A fitted model's guesses for possibly hypothetical materials

Calculations on Tl(0001)/lithiophosphate-type Li3PO4(010) with ML-r²SCAN+rVV10 (remark: this method failed a lab check) yield a work of separation of 0.34 J/m².
With ML-r²SCAN+rVV10, we obtain for Na(110) on KCl(001) (rock salt structure) (remark: this method failed a lab check) a work of separation of 0.19 J/m².
Calculations on TiAl(101)/C-terminated tungsten carbide-type WC(0001) with ML-r²SCAN+rVV10 (remark: this method failed a lab check) yield a work of separation of 6.34 J/m².
With ML-r²SCAN+rVV10, we obtain for Sn(100)/rutile-type SnO2(110) (remark: this method failed a lab check) a work of separation of 1.21 J/m².
With ML-r²SCAN+rVV10, we obtain for Cr(110)/rock salt-type NbN(001) (remark: this method failed a lab check) a work of separation of 2.86 J/m².
With ML-r²SCAN+rVV10, we obtain for Tl(0001)/Si3N4(0001) (β-silicon nitride type) (remark: this method failed a lab check) a work of separation of 0.72 J/m².
With ML-r²SCAN+rVV10, we obtain for Cd(0001)/Pt-terminated delafossite-type PtCoO2(0001) (remark: this method failed a lab check) a work of separation of 3.61 J/m².
Calculations on Al(111)/anti-CdI2-type Ta2C(0001) with ML-r²SCAN+rVV10 (remark: this method failed a lab check) yield a work of separation of 4.10 J/m².
With ML-r²SCAN+rVV10, we obtain for RuAl(110)/Ti-terminated tetragonal perovskite-type PbTiO3(100) (remark: this method failed a lab check) a work of separation of 1.73 J/m².
Calculations on Rh(111)/Ti-terminated 211 MAX-type Ti2GaC(0001) with ML-r²SCAN+rVV10 (remark: this method failed a lab check) yield a work of separation of 6.19 J/m².
With ML-r²SCAN+rVV10, we obtain for TiN(001)/sinoite-type Si2N2O(010) (remark: this method failed a lab check) a work of separation of 1.77 J/m².
With ML-r²SCAN+rVV10, we obtain for CoAl(110)/sinoite-type Si2N2O(110) (remark: this method failed a lab check) a work of separation of 1.95 J/m².
Calculations on Pt(001)/delafossite-type CuAlO2(01−12) with ML-r²SCAN+rVV10 (remark: this method failed a lab check) yield a work of separation of 1.51 J/m².
With ML-r²SCAN+rVV10, we obtain for Al(111) on YB6(111) (calcium hexaboride structure) (remark: this method failed a lab check) a work of separation of 1.49 J/m².
Calculations on CuPd(110) on NbO(110) (niobium monoxide structure) with ML-r²SCAN+rVV10 (remark: this method failed a lab check) yield a work of separation of 3.10 J/m².
With ML-r²SCAN+rVV10, we obtain for In(101) on PbF2(110) (fluorite structure) (remark: this method failed a lab check) a work of separation of 0.37 J/m².